non-crystalline B₂₁C₆₀H₁₉ (mass density 2.007 g cm⁻³) | ML-r²SCAN+rVV10 (remark: a learned potential made the glass) | formation energy: 0.32 eV/atom
amorphous Ti33Nb30Hf23Ta14 oxide | ML-r²SCAN+rVV10 (remark: a learned potential made the glass) | formation energy: -3.20 eV/atom
amorphous Zr84Hf16 oxide | ML-r²SCAN+rVV10 (remark: a learned potential made the glass) | formation energy: -3.68 eV/atom
a-Zr₇₄Ti₁₅Al₇W₄ | ML-r²SCAN (remark: a learned potential made the glass) | formation energy: 0.08 eV/atom
amorphous Si77N16O7 at 2.291 g/cm³ | ML-r²SCAN+rVV10 (remark: a learned potential made the glass) | formation energy: -0.34 eV/atom
a-Fe₅₃Nb₃₀Hf₁₇ | ML-r²SCAN (remark: a learned potential made the glass) | formation energy: 0.13 eV/atom
non-crystalline Si₀.₆Al₀.₂₅Ca₀.₁₅O₁.₅₅N₀.₁₂ | ML-r²SCAN+rVV10 (remark: a learned potential made the glass) | formation energy: -2.95 eV/atom
non-crystalline Si₇₅S₂₀Sb₅ | ML-r²SCAN+rVV10 (remark: a learned potential made the glass) | formation energy: -0.03 eV/atom
non-crystalline Fe₄₅P₂₈B₂₇ | ML-r²SCAN (remark: a learned potential made the glass) | formation energy: -0.02 eV/atom
a-Zr₆₇Si₁₉P₁₄ | ML-r²SCAN (remark: a learned potential made the glass) | formation energy: -0.72 eV/atom
non-crystalline C₁₇H₄₀N₃₁Si₁₂ (mass density 1.943 g cm⁻³) | ML-r²SCAN+rVV10 (remark: a learned potential made the glass) | formation energy: -0.49 eV/atom
amorphous Fe65Hf35 oxide | ML-r²SCAN+rVV10 (remark: a learned potential made the glass) | formation energy: -2.76 eV/atom
non-crystalline Te₄₂Si₃₆Se₂₂ | ML-r²SCAN+rVV10 (remark: a learned potential made the glass) | formation energy: -0.11 eV/atom
non-crystalline WO₃–K₂O–ZrO₂ (80.4 mol% WO₃, 11.7 mol% K₂O, 7.8 mol% ZrO₂) | ML-r²SCAN+rVV10 (remark: a learned potential made the glass) | formation energy: -2.37 eV/atom
non-crystalline SiO₂–BaO–TiO₂–B₂O₃ (69.8 mol% SiO₂, 14.6 mol% BaO, 11.5 mol% TiO₂, 4.2 mol% B₂O₃) | ML-r²SCAN+rVV10 (remark: a learned potential made the glass) | formation energy: -3.03 eV/atom
amorphous Ge43F15N20Sb22 at 1.940 g/cm³ | ML-r²SCAN+rVV10 (remark: a learned potential made the glass) | formation energy: -0.22 eV/atom
non-crystalline P₆₆C₂₄H₁₀ (mass density 2.381 g cm⁻³) | ML-r²SCAN+rVV10 (remark: a learned potential made the glass) | formation energy: 0.17 eV/atom
non-crystalline ZrO₂-HfO₂-La₂O₃ (molar ratio 78.4:18.6:3.1) | ML-r²SCAN+rVV10 (remark: a learned potential made the glass) | formation energy: -3.69 eV/atom
amorphous Si84Al12Ge4 oxide | ML-r²SCAN+rVV10 (remark: a learned potential made the glass) | formation energy: -2.93 eV/atom
non-crystalline As₄₃Se₃₄Ge₂₃ | ML-r²SCAN+rVV10 (remark: a learned potential made the glass) | formation energy: -0.03 eV/atom
amorphous Nb69Si31 oxynitride with 50% N | ML-r²SCAN+rVV10 (remark: a learned potential made the glass) | formation energy: -1.95 eV/atom
non-crystalline Al₇₁Hf₁₇H₁₂ (mass density 1.886 g cm⁻³) | ML-r²SCAN+rVV10 (remark: a learned potential made the glass) | formation energy: -0.05 eV/atom
non-crystalline Si₀.₅₂Al₀.₃₄B₀.₁₄O₀.₅₄N₀.₈₁ | ML-r²SCAN+rVV10 (remark: a learned potential made the glass) | formation energy: -1.80 eV/atom
a-Cu₅₉Ni₄₁ | ML-r²SCAN (remark: a learned potential made the glass) | formation energy: 0.14 eV/atom
non-crystalline Si₀.₅₉Y₀.₃₂Zr₀.₀₉O₁.₇₁N₀.₀₉ | ML-r²SCAN+rVV10 (remark: a learned potential made the glass) | formation energy: -3.20 eV/atom
a-Fe₇₇B₁₂Mo₁₁ | ML-r²SCAN (remark: a learned potential made the glass) | formation energy: 0.14 eV/atom
non-crystalline MgO–Ta₂O₅–HfO₂ (43.1 mol% MgO, 19.8 mol% Ta₂O₅, 37.1 mol% HfO₂) | ML-r²SCAN+rVV10 (remark: a learned potential made the glass) | formation energy: -3.25 eV/atom
non-crystalline TiO₂-HfO₂-La₂O₃ (molar ratio 80.2:18.3:1.5) | ML-r²SCAN+rVV10 (remark: a learned potential made the glass) | formation energy: -3.41 eV/atom
non-crystalline Y₂O₃–GeO₂–TiO₂ (28.2 mol% Y₂O₃, 43.6 mol% GeO₂, 28.2 mol% TiO₂) | ML-r²SCAN+rVV10 (remark: a learned potential made the glass) | formation energy: -3.04 eV/atom
non-crystalline Sb₄₅K₃₅As₂₀ | ML-r²SCAN+rVV10 (remark: a learned potential made the glass) | formation energy: -0.33 eV/atom
non-crystalline ZnO–Al₂O₃–In₂O₃ (63.9 mol% ZnO, 19.7 mol% Al₂O₃, 16.3 mol% In₂O₃) | ML-r²SCAN+rVV10 (remark: a learned potential made the glass) | formation energy: -2.12 eV/atom
a-Cr₄₉Fe₃₇B₁₄ | ML-r²SCAN (remark: a learned potential made the glass) | formation energy: 0.26 eV/atom